formula, space group, theory, mass density [g cm⁻³]
Ca12Zn4Cu3Pd3Rh6, R3m, ML-r²SCAN, 5.2